Estimated by a model fitted to DFT

compound; theory; remark; result
I4/mmm Pt2Si(101) on F-43m CuBr(111)A; ML-r²SCAN+rVV10; this method failed a lab check: work of separation; work of separation (WoS) 1.29 J/m²
platinum silicide (011)/polonium (100) interface; ML-r²SCAN+rVV10; -; work of separation (WoS) 1.08 J/m²
potassium aurate (011)/trigonal lanthanum oxide (0001) interface; ML-r²SCAN+rVV10; -; work of separation (WoS) 0.81 J/m²
Pnma NiGe(011) on P63/mmc Er(10-11); ML-r²SCAN+rVV10; -; work of separation (WoS) 3.44 J/m²
magnesium titanate (10−14) covered by platinum (001); ML-r²SCAN+rVV10; this method failed a lab check: a work of adhesion's change between two substrates; interfacial cleavage energy 1.19 J/m²
α-cristobalite-type silica (001) covered by calcium (111); ML-r²SCAN+rVV10; this method failed a lab check: a work of adhesion's change between two substrates; interfacial cleavage energy 2.82 J/m²
Fe(110) on Sb2O3(100) (valentinite structure); ML-r²SCAN+rVV10; this method failed a lab check: a work of adhesion's change between two substrates; interfacial cleavage energy 0.98 J/m²
R3c BiAlO3(11-20) on R3m RbIO3(11-20); ML-r²SCAN+rVV10; -; work of separation (WoS) 0.88 J/m²
BaNb7O9 (001)/molybdenum (100) interface; ML-r²SCAN+rVV10; -; work of separation (WoS) 2.41 J/m²
ruthenium (0001)/trinickel boride (001) interface; ML-r²SCAN+rVV10; -; work of separation (WoS) 5.03 J/m²
trigonal lanthanum oxide (0001)/strontium indate (100) interface; ML-r²SCAN+rVV10; -; work of separation (WoS) 1.56 J/m²
P63/mmc NiSb(0001) on Pm-3m SmRh(111); ML-r²SCAN+rVV10; -; work of separation (WoS) 3.31 J/m²
tantalum phosphide (101)/cesium tellurium bromide (111) interface; ML-r²SCAN+rVV10; this method failed a lab check: work of separation; work of separation (WoS) 0.75 J/m²
Ru-terminated ruthenium monosilicide (111) covered by lanthanum (111); ML-r²SCAN+rVV10; this method has passed no lab check, and failed one on pairs that react; interfacial cleavage energy 3.63 J/m²
Sr3Sn2O7 (100)/beryllium telluride (110) interface; ML-r²SCAN+rVV10; -; work of separation (WoS) 0.71 J/m²
BaAgSb (0001)/germanium (111) interface; ML-r²SCAN+rVV10; -; work of separation (WoS) 0.91 J/m²
Im-3m Cr(110) on P42/mnm CrO2(101); ML-r²SCAN+rVV10; -; work of separation (WoS) 3.61 J/m²
aluminum (100)/NbIr3 (100) interface; ML-r²SCAN+rVV10; -; work of separation (WoS) 6.41 J/m²
tantalum monoboride (101) covered by scandium (0001); ML-r²SCAN+rVV10; this method has passed no lab check, and failed one on pairs that react; interfacial cleavage energy 3.69 J/m²
iron (110)/chrome carbide (101) interface; ML-r²SCAN+rVV10; -; work of separation (WoS) 5.11 J/m²
copper(I) chloride (100)/antimony trisulfide (100) interface; ML-r²SCAN+rVV10; -; work of separation (WoS) 0.45 J/m²
tantalum(V) nitride (110)/gadolinium scandate (110) interface; ML-r²SCAN+rVV10; -; work of separation (WoS) 1.87 J/m²
cobalt digermanide (201)/perovskite calcium stannate (100) interface; ML-r²SCAN+rVV10; this method failed a lab check: work of separation; work of separation (WoS) 1.33 J/m²
Fm-3m LaN(100) on Amm2 SrNb6O16(010); ML-r²SCAN+rVV10; -; work of separation (WoS) 2.22 J/m²